Estimated by a model fitted to DFT

Within estimated HSE06, Sn substituting for Hf directly beside a single Br atom replacing O in monoclinic HfO2 (remark: shallow levels aren't counted) is found to have a transition level above valence band (+3/+1) of 0.68 eV.